These calculated values have been blurred a little, so none is exact.

[approximate r²SCAN+rVV10 with HSE06 band edges] The Ev(Si3N4) - Ev(GaAs) for trigonal Si3N4(10-10) on top of GaAs(110) is about -1.81 eV.
Next is PbTe(110) on top of BeO(11-20), where approximate r²SCAN+rVV10 with HSE06 band edges puts the Ev(PbTe) - Ev(BeO) at 3.5 eV.
In approximate r²SCAN+rVV10 with HSE06 band edges, the Ev(ScPtSb) - Ev(ZnSe) associated with ScPtSb(110) on top of ZnSe(110) is 1.66 eV.
For the Ev(TiNiSn) - Ev(Ca2Ta2O7) for TiNiSn(110) on top of Ca2Ta2O7(110), the approximate r²SCAN+rVV10 with HSE06 band edges value is about 1.97 eV.
Evaluating the Ev(SiO2) - Ev(CaMg2Bi2) for trigonal SiO2(10-10) on top of CaMg2Bi2(0001) with approximate r²SCAN+rVV10 with HSE06 band edges gives about -5.1 eV.
The approximate r²SCAN+rVV10 with HSE06 band edges value of the Ev(Bi2In4S9) - Ev(SiS2) for Bi2In4S9(100) on top of SiS2(010) is 0.3 eV.
The approximate r²SCAN+rVV10 with HSE06 band edges data give the Ev(Al4CO4) - Ev(Al2O3) for Al4CO4(010) on top of monoclinic Al2O3(100) as -0.7 eV.
Method: approximate r²SCAN+rVV10 with HSE06 band edges; property: Ev(Li2O) - Ev(MgNb2O6); structure: Li2O(111) on top of MgNb2O6(100); value: 1.7 eV.
Result for Cmc21 Cs2Se3(110) on Immm Na2PtO2(011), approximate r²SCAN+rVV10 with HSE06 band edges level, Ev(Cs2Se3) - Ev(Na2PtO2): -0.54 eV.
Within the approximate r²SCAN+rVV10 with HSE06 band edges approximation, the Ev(CaO) - Ev(P) for CaO(100) on top of P(010) takes the value -1.0 eV.
The table lists the approximate r²SCAN+rVV10 with HSE06 band edges Ev(Ho2O2Se) - Ev(MgTe2O5) for Ho2O2Se(01-11) on top of MgTe2O5(010) (remark: 4f levels left out) as about 1.3 eV.
Applied to Ca3SiO(001) on top of HfSe3(001), approximate r²SCAN+rVV10 with HSE06 band edges gives the Ev(Ca3SiO) - Ev(HfSe3) as about 0.8 eV.
The value we adopt for the approximate r²SCAN+rVV10 with HSE06 band edges Ev(ZnTe) - Ev(LaAsTe) of ZnTe(100) on top of LaAsTe(101) is 0.34 eV.
As for PbS(110) on top of cubic La2O3(110), the Ev(PbS) - Ev(La2O3) with approximate r²SCAN+rVV10 with HSE06 band edges comes out at 2.1 eV.
Going by approximate r²SCAN+rVV10 with HSE06 band edges, the Ev(VFeSb) - Ev(LiAlGe) for VFeSb(110) on top of LiAlGe(110) should be about -0.63 eV.
The entry for Pnma LaAsTe(101) on Fm-3m GeTe(100) records the approximate r²SCAN+rVV10 with HSE06 band edges Ev(LaAsTe) - Ev(GeTe) as about 0.00 eV.
